Crystal & Symmetry & Case & Method & Remark & Result \\
\hline
CuCaIn$_{4}$S$_{8}$ & R3m, rhombohedral & - & ML-r²SCAN & - & predicted band gap 0.00 eV \\
Ni$_{2}$PdSi & C2/m, monoclinic & - & ML-r²SCAN & - & plasma frequency 3.91 eV \\
NaTaO3/CaHfO3 on CaHfO3(001) & - & - & an ML model of a dielectric-dependent hybrid+SOC & this method failed a lab check & hole barrier from the first layer into the second 0.28 eV \\
ScBiS$_{3}$ & P1, triclinic & - & ML-r²SCAN & without LO-TO splitting & highest zone-center phonon frequency 342 cm-1 \\
BeMoO$_{4}$ & I$\bar{4}$m2, tetragonal & - & ML-r²SCAN & - & mean electron effective mass 0.99 m_e \\
ZrGeTe$_{4}$ & Cmc2$_{1}$, orthorhombic & $\mathrm{F_{Te}}$ & ML-HSE06 & further charges may be stable & transition level above valence band (+1/0) 0.70 eV \\
amorphous S95Sr5 oxide & - & - & ML-r²SCAN & a learned potential made the glass & formation energy -2.01 eV/atom \\
R-3m Ba3Nb2O8(01-15) on C2/c BiVO4(010) & - & - & ML-r2SCAN+rVV10 with HSE06 band edges & - & valence offset (film less substrate) -0.50 eV \\
SrGa2O4 & Pna21 & (010) surface & ML-r²SCAN & - & surface energy 1.24 J/m2 \\
HgCN$_{2}$ & P2$_{1}$/c, monoclinic & (10$\bar{1}$) face, from the bulk band edges & ML-r2SCAN+rVV10 & - & ionization energy 5.99 eV \\
chalcopyrite MgGeSb$_{2}$ & - & (110) face & ML-r2SCAN+D4 & - & ionization energy 4.96 eV \\
P-62m Pd2Si(0001) on Ia-3 Dy2O3(110) & - & - & ML-r2SCAN+rVV10 & this method failed a lab check & work of separation 1.52 J/m² \\